Ba0.5Pb0.5HfO3/Sr0.5Pb0.5Hf0.75Sn0.25O3 on Ba0.5Pb0.5HfO3(001) / an ML model of a dielectric-dependent hybrid with spin–orbit coupling (remark: this method failed a lab check) / conduction band offset Ec(Sr₀.₅Pb₀.₅Hf₀.₇₅Sn₀.₂₅O₃) − Ec(Ba₀.₅Pb₀.₅HfO₃): 0.16 eV
Cu2PbSiTe4 [F-43m], O on Te's site / ML-DD-RSH-CAM (remark: further charges may be stable) / (0/-1) defect level above the top of the valence band: 0.70 eV
Tb₂Na₂B₂SeO₁₀ [P2₁/c] / ML-r2SCAN / valence-band hole effective mass: 14.4 mₑ
TaS₂(0001)/CuAlS₂(101) interface / ML-r2SCAN+rVV10 (remark: this method failed a lab check) / ideal work of separation (W_sep): 0.47 J/m^2
MnF₂(100) with a ZrTe₂(0001) overlayer / ML-r2SCAN+rVV10 with HSE06 band edges (remark: this method failed a lab check) / ΦBn: 2.50 eV
MgSrAsF(100) slab [P4/nmm], from the bulk band edges / ML-HSE06 / E_vac − E_VBM: 4.30 eV
Ca3YSi4 [Pmm2], neutral Si vacancy, Si-rich / ML-r2SCAN / E_f: 1.85 eV
SrGa2Si2O8 [C2/c], Ir on Si's site / ML-r2SCAN with HSE06 band edges (remark: further charges may be stable) / (+1/0) defect level above the top of the valence band: 2.74 eV
interface of GaP with In₀.₅Ga₀.₅As₀.₈₁₂₅P₀.₁₈₇₅, coherently strained to (001)-oriented Hg₀.₁₂₅Cd₀.₈₇₅S / ML-HSE06 with spin–orbit coupling (remark: this method failed a lab check) / valence band offset Ev(GaP) − Ev(In₀.₅Ga₀.₅As₀.₈₁₂₅P₀.₁₈₇₅): -0.06 eV
a-Si-La-Al-O (cation ratio Si:La:Al = 39:33:28) / an ML model of a learned potential / dens.: 3.95 g/cc
Cmcm ZrSi2(021) on R-3m GaGeTe(0001) / ML-r2SCAN+rVV10 with HSE06 band edges (remark: this method failed a lab check) / ΦBn: 0.61 eV
Ag₆P₄O₁₀·4H₂O [P1̄] / ML-r2SCAN / valence-band hole effective mass: 6.2 mₑ
amorphous silicon-antimony-tellurium-sulfur (6 at.% Si, 9 at.% Sb, 60 at.% Te and 25 at.% S) / ML-HSE06 (remark: a learned potential made the glass) / predicted band gap excluding tail states: 1.42 eV
CoTiP [Pnma], Co–Ti antisite pair, charge: 0 / ML-r2SCAN / E_f (close antisite pair): 3.57 eV
Mg₃Mo₃H₈C₂N₂₂(101̄0) slab [P6₃mc] / ML-r2SCAN / E_vac − E_VBM: 5.44 eV
interface of InGaAs (In content 56.25%) with GaAsP (P content 87.5%), coherently strained to (001)-oriented GaP / ML-HSE06 with spin–orbit coupling (remark: this method failed a lab check) / conduction band offset Ec(GaAs₀.₁₂₅P₀.₈₇₅) − Ec(In₀.₅₆₂₅Ga₀.₄₃₇₅As): 0.62 eV
amorphous Si85Zr15 oxide / ML-r2SCAN+rVV10 (remark: a learned potential made the glass) / dens.: 2.59 g/cc
copper, dilute Ni impurity / ML-r2SCAN / heat of solution ΔH_sol from the pure element: 0.08 eV
amorphous Mg64Zn26Ge10 oxide / ML-r2SCAN (remark: a learned potential made the glass) / dielectric constant κ (static): 10.5
CaHgHf2Se6 [P-31m] / ML-r2SCAN / ΔEf: -1.40 eV atom⁻¹
copper(I) ferrite [R3̄m], neutral missing oxygen atom (V_O), O-rich / ML-r2SCAN / E_f: 4.09 eV
Al₂MgGeP₄ [Pmn2₁], lithium on the magnesium site (Li_Mg) / ML-HSE06 (remark: further charges may be stable) / (0/-1) defect level above the top of the valence band: 0.21 eV
Cu₂O(111)/RbBr(100) interface / ML-r2SCAN+rVV10 (remark: this method failed a lab check) / ideal work of separation (W_sep): 0.63 J/m^2
PdAl₈Ca₃O₁₆ [Cm] / ML-PBE0 / predicted electronic band gap: 4.13 eV
Fm-3m LaTe(100) on P213 ZrOS(110) / ML-r2SCAN+rVV10 with HSE06 band edges (remark: this method failed a lab check) / ΦBn: 0.46 eV
Al₂Y₃Ge₄ [C2/m] / ML-r2SCAN / bulk modulus: 79 GPa
PbEu₃O(110) slab [Pm3̄m] / ML-r2SCAN / workfunction: 2.24 eV
Y2Np6Fe10Co3Pt2 [R3m] / ML-r2SCAN / predicted electronic band gap: 0.00 eV
IrK₂Br₄F₂ [C2/m] / ML-r2SCAN+rVV10 / bulk modulus: 19.0 GPa
MnCaF₆ [Fm3̄m] / ML-HSE06 / ion-clamped dielectric constant: 2.12
RbRu2O6 [P-31m] / ML-r2SCAN / ΔEf: -1.18 eV atom⁻¹
stack of two SbHf₂Te₃ monolayers / ML-r2SCAN+rVV10 (remark: this method failed a lab check) / work of adhesion (Wad): 0.400 J/m^2